Machine-learning estimates for possibly hypothetical materials (not calculations)

ML-r²SCAN run on Pt3Ni/a-SiO2 stack (remark: a learned potential made the glass; this method failed a lab check) finished: eWF = 5.01 eV
an ML model of the study of a defect (r²SCAN+rVV10, against HSE06's band edges) run on MgHg2CdSe4 [I-42m, tetragonal], H interstitial defect (remark: further charges may be stable) finished: ΔE_f of the defect at midgap under optimal growth conditions for its formation = 0.93 eV